Estimated by a model fitted to DFT

[ML-predicted r2SCAN+rVV10] Al(001) on Ta-ended TaN(10−11) (tungsten carbide structure) (remark: this method has passed no lab check, and failed one on pairs that react): work of separation = 3.54 J/m²
[ML-predicted r2SCAN+rVV10] La(111) on V-ended VB2(0001) (aluminium diboride structure) (remark: this method has passed no lab check, and failed one on pairs that react): work of separation = 3.08 J/m²